Machine-learning estimates, not calculations

Task: estimate the estimated r2SCAN+rVV10 result for Fm-3m K2Te(111) on C2/c SrAl4O7(110).
Answer: work of separation per unit area 0.72 J/m²

Q: What does estimated r2SCAN+rVV10 give for orthorhombic ZrGe2 (010) on a Pu2C3-type Y2C3 (100) substrate?
A: The work of separation per unit area is 2.42 J/m².

Task: estimate the estimated r2SCAN+rVV10 result for the TaN-terminated TaN (0001) (ε-TaN type)/Cr (110) interface (remark: this method has passed no lab check, and failed one on pairs that react).
Answer: interface separation energy 3.61 J/m²

Task: estimate the estimated r2SCAN+rVV10 result for hexagonal Be (10-11) on a cubic TiRu (100) substrate.
Answer: work of separation per unit area 4.4 J/m²

Q: What does estimated r2SCAN+rVV10 give for C2/c GdNbO4(010) on Pnma YF3(101)?
A: The work of separation per unit area is 0.88 J/m².

Q: What does estimated r2SCAN+rVV10 give for B2 NdHg (110) on a tetragonal Bi2O2Se (103) substrate (remark: this method failed a lab check: work of separation)?
A: The work of separation per unit area is 2.16 J/m².

Task: estimate the estimated r2SCAN+rVV10 result for monoclinic Mg3P2O8 (011) on a monoclinic HfZrO4 (102) [ferroelectric hafnia (210)] substrate.
Answer: work of separation per unit area 1.24 J/m²

Q: What does estimated r2SCAN+rVV10 give for monoclinic Pt6Si5 (001) on a hexagonal Mg (0001) substrate?
A: The work of separation per unit area is 2.61 J/m².

Q: What does estimated r2SCAN+rVV10 give for orthorhombic Y3Ge5 (001) on a rhombohedral CuInO2 (11-20) substrate (remark: this method failed a lab check: work of separation)?
A: The work of separation per unit area is 1.46 J/m².

Task: estimate the estimated r2SCAN+rVV10 result for tetragonal Hf3Ge2 (100) on an orthorhombic IrSi (011) substrate.
Answer: work of separation per unit area 3.51 J/m²

Q: What does estimated r2SCAN+rVV10 give for hexagonal Sr (10-11) on a monoclinic HfO2 (10-1) substrate (remark: this method failed a lab check: work of separation)?
A: The work of separation per unit area is 1.37 J/m².

Q: What does estimated r2SCAN+rVV10 give for CrB-type TaB (111) on a body-centered cubic Ta (110) substrate?
A: The work of separation per unit area is 5.38 J/m².

Q: What does estimated r2SCAN+rVV10 give for B2 TmTl (111) on a cubic PdCu3 (100) substrate?
A: The work of separation per unit area is 2.84 J/m².

Task: estimate the estimated r2SCAN+rVV10 result for hexagonal Nb2AlC (0001) on a hexagonal NbAu2 (10-11) substrate.
Answer: work of separation per unit area 4.7 J/m²

Q: What does estimated r2SCAN+rVV10 give for orthorhombic K2PtS2 (011) on a cubic Ge (100) substrate?
A: The work of separation per unit area is 0.45 J/m².

Q: What does estimated r2SCAN+rVV10 give for La(001) on V-ended VB2(0001) (aluminium diboride structure) (remark: this method has passed no lab check, and failed one on pairs that react)?
A: The interface separation energy is 2.83 J/m².